Estimates only: a machine-learned model predicted what each named method would give, and no value below is a calculation or measurement. Some random noise has been added.

The table lists the ML-HSE06 binding energy (energy released when two neutral defects form a neutral pair) for a pair of adjacent defects in monolayer MoS2 comprising a single F atom replacing S and substitutional Ga on the Mo site as 2.4 eV.
The ML-HSE06 number for the defect-pair binding energy of a single Se atom replacing S and the W_i defect side by side in bulk 2H-WS2 (remark: all defects neutral) is 0.3 eV.
Density functional theory with ML-HSE06 puts the defect-pair binding energy for substitutional O on the N site and one Te atom in place of a host N atom on neighbouring sites in β-Si3N4 (remark: all defects neutral) at 1.2 eV.
Density functional theory with ML-HSE06 puts the pair binding energy for the Mg-on-La substitution and one Se atom in place of a host O atom side by side in LaAlO3 (R-3c) (remark: all defects neutral) at 2.00 eV.
For a system consisting of one H atom in place of a host As atom as a nearest neighbour of substitutional O on the As site in zinc-blende GaAs (remark: all defects neutral), the ML-HSE06 binding energy is about 0.86 eV.
Within ML-HSE06, the binding energy (drop in energy from two distant neutral defects to one neutral pair) for the first-neighbour pair formed by Cu occupying one W site and As at a site normally held by Se in monolayer WSe2 comes to 0.78 eV.
With the ML-HSE06 functional, the neutral binding energy (referenced to the two isolated neutral defects, positive if pairing is favoured) for the V_S defect in ZnS (F-43m) after capturing Cr at an interstitial site works out to 2.7 eV.
According to ML-HSE06, the defect binding energy (pair and separate parts all uncharged, positive means bound) for an extra Mn atom on the monolayer as a nearest neighbour of Li occupying one Mo site in monolayer MoS2 equals 4.56 eV.
[ML-HSE06] The neutral-state binding energy for interstitial Mn and one Al atom in an interstitial position in adjacent positions in the zinc-blende GaAs lattice is 1.4 eV.
ML-HSE06 | an interstitial Ta atom next to an interstitial Cu atom in bulk hexagonal BN | binding energy (separated minus paired, all defects neutral) | about 1.6 eV
For a defect pair in orthorhombic Si2N2O with a single Fe interstitial next to substitutional Au on the N site (remark: all defects neutral), the defect-defect binding energy at the ML-HSE06 level of theory is about 3.6 eV.
The ML-HSE06 number for the complex binding energy (sum of the two neutral formation energies minus that of the neutral pair) of the first-neighbour pair formed by the Sb_O substitutional defect and an interstitial Pt atom in α-Al2O3 is 6.4 eV.
If you need the neutral complex binding energy for B at an interstitial site as a nearest neighbour of Ag on the Zn sublattice in ZnSe, ML-HSE06 gives 2.56 eV.
